Machine-learning estimates, not calculations

Task: estimate the ML-estimated HSE06 hybrid DFT result for an antimony substitutional adjacent to a vanadium interstitial defect in c-silicon.
Answer: association energy for (Sb_Si-vanadium_i) (q = 0) from Sb_Si (q = +1) + vanadium_i (q = 0) + e⁻ (energy released on pairing) 0.34 eV

Task: estimate the estimated HSE06 result for a vanadium interstitial neighboring substitutional Ta on the Hf site in monoclinic hafnium oxide [P2₁/c, No. 14].
Answer: binding energy E_b (positive if bound) for Ta_Hf[1+] + vanadiumᵢ[2+] -> (Ta_Hf–vanadiumᵢ)[3+] -0.37 eV

Task: estimate the ML-estimated HSE06 result for Ca on Al's site next to N on O's site in θ-Al2O3.
Answer: fixed-charge binding energy (q = +4) 2.24 eV

Task: estimate the surrogate HSE06 result for a complex of a F interstitial and a Na_i interstitial in rutile SnO2 [P42/mnm].
Answer: binding energy (positive if they attract) (between neutral defects) 2.59 eV

Task: estimate the ML-HSE06 result for the Al_In-Ca_In pair in CuAu-type InGaAs2 (an ordered alloy).
Answer: energy gain upon Al_In(0) + Ca_In(-1) → Al_In–Ca_In(-1) 0 eV

Q: What does surrogate HSE06 give for the nearest-neighbour configuration of substitutional Te on the P site and the C_P substitutional defect in zinc-blende InP [F-43m]?
A: The binding energy of the neutral pair is 1.73 eV.

Q: What does ML-estimated HSE06 give for the nearest-neighbour configuration of interstitial F and Zn substituting for Ge in quartz-type GeO2?
A: The complex binding energy for total charge -1 is 1.14 eV.

Task: estimate the estimated hybrid DFT (HSE06) result for a substitutional La impurity at the Si site neighboring a vanadium interstitial in beta-silicon nitride.
Answer: association energy for Fermi level at the conduction band minimum (energy released on pairing) -0.08 eV

Q: What does surrogate HSE06 give for a single Si atom replacing Sr directly beside W substituting for Sr in tetragonal SrTiO3?
A: The binding energy (positive if they attract) (Fermi level at the conduction band's bottom) is 0.55 eV.

Task: estimate the ML-estimated HSE06 result for one Sc atom in place of a host Si atom in the first coordination shell of N at an interstitial site in α-quartz SiO2.
Answer: binding energy with pair and constituents neutral 3.11 eV

Task: estimate the ML-HSE06 result for P on Zr's site next to Sc on Zr's site in monoclinic ZrO2 [P21/c].
Answer: binding energy evaluated at the conduction band's bottom -0.29 eV

Q: What does ML-estimated HSE06 give for a complex of aluminum replacing a silicon atom and an iron atom at an interstitial site in zircon-type HfSiO4?
A: The pair binding energy at total charge 0 is 0.67 eV.

Q: What does ML-HSE06 give for an As_Al substitution next to Ge on the Al site in w-AlN?
A: The pair binding energy (As_Al(+2) + Ge_Al(+1) → As_Al–Ge_Al(+3)) is -1.11 eV.

Q: What does ML-predicted HSE06 give for a Hf atom occupying a Ce site paired with a Cr_i interstitial in fluorite CeO2?
A: The binding energy with pair and constituents neutral is 0.64 eV.

Task: estimate the surrogate HSE06 result for the In_Zr substitutional defect directly beside the V_Hf defect in HfZrO4 [Pc] (an ordered alloy).
Answer: binding energy evaluated at the conduction band's bottom -0.41 eV

Q: What does ML-estimated HSE06 give for Bi on Ge's site next to Pt on Si's site in zinc-blende SiGe (an ordered alloy)?
A: The binding energy (positive if they attract) (Bi_Ge(+1) + Pt_Si(-2) → Bi_Ge–Pt_Si(-1)) is 0.91 eV.

Task: estimate the ML-HSE06 result for the V_B-Cl_i pair in cubic BN.
Answer: defect-pair binding energy for v_B(-1) + Cl_i(+1) → v_B–Cl_i(0) 5.51 eV

Task: estimate the estimated HSE06 result for substitutional Ge on the Zn sublattice beside Ge substituting for Zn in wurtzite ZnO [P63mc].
Answer: binding energy (positive if they attract) (Ge_Zn(+1) + Ge_Zn(+1) → Ge_Zn–Ge_Zn(+2)) 0.2 eV

Task: estimate the ML-estimated HSE06 result for Ti on Ga's site next to Ti on Ga's site in zinc-blende GaAs [F-43m].
Answer: binding energy (positive if they attract) (Fermi level at the valence band's top) -0.26 eV

Q: What does ML-predicted HSE06 give for a Ti atom occupying a B site beside substitutional O on the As sublattice in cubic BAs?
A: The fixed-charge binding energy (q = 0) is 1.92 eV.

Q: What does ML-HSE06 give for interstitial Cr next to interstitial Na in beta-Ga2O3 [C2/m]?
A: The reaction energy gain for Cr_i(+3) + Na_i(+1) → Cr_i–Na_i(+4) is -0.9 eV.

Q: What does ML-estimated HSE06 give for tin in place of one gallium atom beside substitutional arsenic on the antimony sublattice in zinc-blende GaSb?
A: The charge-conserving binding energy for As_Sb(0) + Sn_Ga(+1) → As_Sb–Sn_Ga(+1) is 0.03 eV.

Task: estimate the ML-estimated HSE06 result for the nearest-neighbour pair of an extra Li atom between lattice sites and the Si-on-Ga substitution in wurtzite GaN.
Answer: binding energy (positive if they attract) (Si_Ga(+1) + Li_i(+1) → Si_Ga–Li_i(+2)) -0.5 eV

Task: estimate the ML-predicted HSE06 result for Li replacing a Ca atom paired with a Cr_i interstitial in CaF2 [Fm-3m].
Answer: defect-pair binding energy for Li_Ca(-1) + Cr_i(+1) → Li_Ca–Cr_i(0) 1.06 eV

Q: What does ML-HSE06 give for Ga on Si's site next to interstitial N in 4H-SiC?
A: The fixed-charge binding energy for Ga_Si(-1) + N_i(0) → Ga_Si–N_i(-1) is 0.07 eV.

Task: estimate the ML-estimated HSE06 result for a nearest-neighbor pair of a fluorine interstitial and substitutional titanium on the molybdenum sublattice in molybdenite (MoS2) [P63/mmc].
Answer: binding energy (attraction positive) for Ti_Mo(-1) + F_i(-1) → Ti_Mo–F_i(-2) -0.13 eV

Q: What does estimated HSE06 give for C on Te's site next to interstitial Ni in zinc-blende CdTe?
A: The fixed-charge binding energy (q = -2) is 0.49 eV.

Q: What does estimated HSE06 give for a single Cl atom replacing O next to an interstitial Mn atom in hexagonal La2O3?
A: The binding energy for Cl_O(0) + Mn_i(-1) → Cl_O–Mn_i(-1) is 0.42 eV.

Q: What does ML-predicted HSE06 give for a complex of a substitutional magnesium atom and a vanadium interstitial in diamond (C)?
A: The binding energy for neutral defects (positive means attraction) is 6.53 eV.

Task: estimate the surrogate HSE06 result for F on As's site next to Si on Al's site in zinc-blende AlAs [F-43m].
Answer: binding energy (positive if they attract) (Fermi level at the conduction band's bottom) 1.51 eV

Q: What does ML-HSE06 give for the Cr interstitial adjacent to the Hf-on-Ti substitution in anatase TiO2?
A: The binding energy with the Fermi level at mid-gap is 0 eV.

Task: estimate the ML-predicted HSE06 result for C at an O site beside a Be_Y substitution in cubic Y2O3 [Ia-3].
Answer: binding energy for E_F pinned at mid-gap 3.74 eV